Surrogate-model predictions

When Cmc21 K2Se3(110) on Pnnm Bi2O2S(110) is calculated with estimated r²SCAN+rVV10, the separation work is 0.46 J/m^2.
When the CoSi(111) (P213)/Ti3InN(111) (Pm-3m) interface is calculated with estimated r²SCAN+rVV10, the separation work is 4.52 J/m^2.
When Pm-3m VTc(110) on I-42d CuBS2(103) is calculated with estimated r²SCAN+rVV10 (remark: this method failed a lab check: work of separation), the separation work is 2.19 J/m^2.
When R-3m KPrS2(0001) on P42/mnm MgF2(101) is calculated with estimated r²SCAN+rVV10, the separation work is 0.22 J/m^2.
We ran estimated r²SCAN+rVV10 on I-42d CuInS2(110) on P213 FeSi(110) and found that its separation work is 1.47 J/m^2.
When the LaS(100) (Fm-3m)/CuAu(110) (P4/mmm) interface is calculated with estimated r²SCAN+rVV10, the separation work is 1.91 J/m^2.
When the RuAl(110) (Pm-3m)/TlBiTe2(01-12) (R-3m) interface is calculated with estimated r²SCAN+rVV10 (remark: this method failed a lab check: work of separation), the separation work is 1.69 J/m^2.
We ran estimated r²SCAN+rVV10 on the CuAl(11-2) (C2/m)/V(100) (Im-3m) interface and found that its separation work is 3.64 J/m^2.
We ran estimated r²SCAN+rVV10 on the PtSn2(111) (Fm-3m)/Ti2AlC(0001) (P63/mmc) interface and found that its separation work is 2.91 J/m^2.
We ran estimated r²SCAN+rVV10 on the Ni3Si(110) (Pm-3m)/TaN(10-11) (P-6m2) interface and found that its separation work is 4.61 J/m^2.
When P63/mcm Zr5Si3(10-10) on I41/amd Mo2N(100) is calculated with estimated r²SCAN+rVV10, the separation work is 3.59 J/m^2.
We ran estimated r²SCAN+rVV10 on R-3m RbSmS2(11-20) on R-3m BaTiF6(01-12) and found that its separation work is 0.61 J/m^2.